Q: What does ML-DFT-HSE06 give for monoclinic Li2Al2Sb3 (lithium aluminum antimonide) (P21/c)?
A: The predicted bandgap energy is 1.03 eV.

Task: estimate the ML-DFT-HSE06 result for Sc2Sn2GeO9 (Cc).
Answer: predicted bandgap energy 4.24 eV

Task: estimate the ML-DFT-HSE06 result for AgCd2F5 (P2/c).
Answer: predicted bandgap energy 2.69 eV

Q: What does ML-DFT-HSE06 give for trigonal BiScCrO7 (bismuth scandium chromium oxide) (P-3)?
A: The predicted bandgap energy is 3.06 eV.

Task: estimate the ML-DD-r²SCANH with spin-orbit coupling result for orthorhombic cyclooctasulfur monoxide (S8O) (Pca21).
Answer: predicted bandgap energy 4.09 eV

Q: What does ML-DFT-HSE06 give for monoclinic BaCa5Ti4S2N8 (C2/c)?
A: The predicted bandgap energy is 2.58 eV.

Q: What does ML-DFT-HSE06 give for PdPt2S2 (P-1)?
A: The predicted bandgap energy is 0.00 eV.

Q: What does ML-GW (G0W0@r²SCAN) give for orthorhombic Tl2Ni4Sn2Te (thallium nickel tin telluride) (Fmmm)?
A: The predicted bandgap energy is 0.38 eV.

Task: estimate the ML-DFT-HSE06 result for cubic Y4Rh7Sb6 (yttrium rhodium antimonide) (Im-3m).
Answer: predicted bandgap energy 0.00 eV

Task: estimate the ML-GW (G0W0@r²SCAN) result for triclinic Ca12Cd3Ga2Ge2Te15Se2 (P-1).
Answer: predicted bandgap energy 2.08 eV

Task: estimate the ML-DFT-HSE06 result for rhombohedral Y8SiTe4Se3 (R-3m).
Answer: predicted bandgap energy 0.00 eV

Q: What does ML-DFT-HSE06 give for Y2MnScS6 (P21/c)?
A: The predicted bandgap energy is 1.15 eV.

Q: What does ML-DFT-HSE06 give for Y2OS2 (P-3m1)?
A: The predicted bandgap energy is 3.39 eV.

Q: What does ML-DFT-HSE06 give for K3OI (Pm-3m)?
A: The predicted bandgap energy is 2.19 eV.

Q: What does ML-DFT-HSE06 give for monoclinic KCrSnSe4 (potassium chromium tin selenide) (Pm)?
A: The predicted bandgap energy is 1.27 eV.

Task: estimate the ML-DFT-HSE06 result for monoclinic TlAgRe2O8 (thallium silver rhenium oxide) (C2/m).
Answer: predicted bandgap energy 4.14 eV

Task: estimate the ML-DFT-HSE06 result for orthorhombic C8H12BiN2O4S (Pmc21).
Answer: predicted bandgap energy 4.21 eV

Task: estimate the ML-G0W0 with spin-orbit coupling result for tetragonal Sr8Be2GeSi5Bi4O28 (P-4).
Answer: predicted bandgap energy 4.95 eV

Q: What does ML-DFT-HSE06 give for trigonal EuSnReO6 (europium tin rhenium oxide) (P312)?
A: The predicted bandgap energy is 0.09 eV.

Task: estimate the ML-G0W0 with spin-orbit coupling result for monoclinic Mg4SnGeS3I6 (P21).
Answer: predicted bandgap energy 3.14 eV

Task: estimate the ML-DFT-HSE06 result for monoclinic Ca10NiCr9O38(O2) (C2).
Answer: predicted bandgap energy 2.17 eV

Q: What does an ML model of an optimally tuned hybrid with spin-orbit coupling give for monoclinic MgAuSeF (P21/m)?
A: The predicted bandgap energy is 2.36 eV.

Q: What does ML-DFT-HSE06 give for cubic Cs2OsBr6 (cesium osmium bromide) (Fm-3m)?
A: The predicted bandgap energy is 1.42 eV.

Task: estimate the ML-DFT-HSE06 result for Rb11CuI6Br6 (C2/c).
Answer: predicted bandgap energy 3.72 eV